{"formula": "Ba2HgSe4Sr", "sg": "#123", "case": "Se diffusing interstitially, ion charge: -2, path: the easiest", "xc": "ML-HSE06 on a learned potential's paths", "activation barrier for hopping [eV]": 0.43}
{"formula": "C14H18O7", "sg": "#4", "case": "O vacancy (V_O) diffusion, ion charge: -2, path: the easiest", "xc": "ML-r²SCAN+U on a learned potential's paths", "activation barrier for hopping [eV]": 0.97}
{"formula": "Ti4Co3", "sg": "I4/mmm", "case": "Co migration by the vacancy mechanism, path: the easiest", "xc": "ML-r²SCAN on a learned potential's paths", "activation barrier for hopping [eV]": 1.60}
{"formula": "O7Ru2Sr3", "sg": "#68", "case": "O diffusing interstitially, path: the easiest", "xc": "ML-r²SCAN on a learned potential's paths", "activation barrier for hopping [eV]": 1.26}
{"formula": "C9H22ClNO6", "sg": "#2", "case": "Cl vacancy (V_Cl) diffusion, ion charge: 2, path: the easiest", "xc": "ML-HSE06 on a learned potential's paths", "activation barrier for hopping [eV]": 1.26}
{"formula": "NaSr5GeSe5", "sg": "Amm2", "case": "Se migration by the interstitial mechanism, path: the easiest", "xc": "ML-r²SCAN+rVV10 on a learned potential's paths", "activation barrier for hopping [eV]": 0.52}
{"formula": "Co9FeO20", "sg": "#2", "case": "Fe vacancy (V_Fe) diffusion, ion charge: 2, path: the easiest", "xc": "ML-r²SCAN on a learned potential's paths", "activation barrier for hopping [eV]": 2.24}
{"formula": "YIn", "sg": "P63/mmc", "case": "Y migration by the interstitial mechanism, path: the easiest", "xc": "ML-r²SCAN on a learned potential's paths", "activation barrier for hopping [eV]": 0.57}
{"formula": "Cs3MnO4", "sg": "#44", "case": "Cs vacancy (V_Cs) diffusion, ion charge: 3, path: the easiest", "xc": "ML-HSE06 on a learned potential's paths", "activation barrier for hopping [eV]": 0.49}
{"formula": "CsRbCl2F2", "sg": "I4mm", "case": "F migration by the vacancy mechanism, charge: -1, path: the easiest", "xc": "ML-r²SCAN on a learned potential's paths", "activation barrier for hopping [eV]": 0.34}
{"formula": "As2CaGeO8", "sg": "#4", "case": "Ca vacancy (V_Ca) diffusion, ion charge: 2, path: the easiest", "xc": "ML-r²SCAN on a learned potential's paths", "activation barrier for hopping [eV]": 2.17}
{"formula": "Hf2N4Si", "sg": "#14", "case": "N vacancy (V_N) diffusion, ion charge: 2, path: the easiest", "xc": "ML-HSE06 on a learned potential's paths", "activation barrier for hopping [eV]": 1.53}
{"formula": "InGe2S", "sg": "P-3m1", "case": "Ge migration by the interstitial mechanism, charge: 2, path: the easiest", "xc": "ML-r²SCAN on a learned potential's paths", "activation barrier for hopping [eV]": 0.55}
{"formula": "Y8OsSi7O28", "sg": "Cm", "case": "Si migration by the interstitial mechanism, charge: 2, path: the easiest", "xc": "ML-HSE06 on a learned potential's paths", "activation barrier for hopping [eV]": 1.42}
{"formula": "HfS2", "sg": "R3m", "case": "S migration by the interstitial mechanism, path: the easiest", "xc": "ML-r²SCAN+rVV10 on a learned potential's paths", "activation barrier for hopping [eV]": 0.57}
{"formula": "NiSi", "sg": "P213", "case": "Ni migration by the interstitial mechanism, path: the easiest", "xc": "ML-r²SCAN on a learned potential's paths", "activation barrier for hopping [eV]": 0.60}
{"formula": "G-phase Al12Mn", "case": "Al vacancy (V_Al) diffusion, path: the easiest", "xc": "ML-r²SCAN on a learned potential's paths", "activation barrier for hopping [eV]": 0.63}
{"formula": "Y3Mg3Bi3WO18", "sg": "C2", "case": "Y migration by the vacancy mechanism, charge: 1, path: the easiest", "xc": "ML-r²SCAN on a learned potential's paths", "activation barrier for hopping [eV]": 2.81}
{"formula": "HgO3Ta", "sg": "#92", "case": "Hg vacancy (V_Hg) diffusion, ion charge: 3, path: the easiest", "xc": "ML-HSE06 on a learned potential's paths", "activation barrier for hopping [eV]": 1.05}
{"formula": "S2Sb2Te", "sg": "#12", "case": "Sb diffusing interstitially, ion charge: 1, path: the easiest", "xc": "ML-r²SCAN on a learned potential's paths", "activation barrier for hopping [eV]": 0.41}
{"formula": "Ag3Ca3Ru2S2Tb3Te11", "sg": "#63", "case": "Ag vacancy (V_Ag) diffusion, ion charge: 1, path: the easiest", "xc": "ML-HSE06 on a learned potential's paths", "activation barrier for hopping [eV]": 0.60}
{"formula": "AsInTeZn", "sg": "#9", "case": "Te diffusing interstitially, ion charge: 3, path: the easiest", "xc": "ML-HSE06 on a learned potential's paths", "activation barrier for hopping [eV]": 0.40}
{"formula": "Ge7HfO16", "sg": "#3", "case": "O vacancy (V_O) diffusion, ion charge: -2, path: the easiest", "xc": "ML-r²SCAN on a learned potential's paths", "activation barrier for hopping [eV]": 0.95}
{"formula": "SrDyCuTe3", "sg": "Cmcm", "case": "Cu migration by the vacancy mechanism, charge: 1, path: the easiest", "xc": "ML-r²SCAN+rVV10 on a learned potential's paths", "activation barrier for hopping [eV]": 1.24}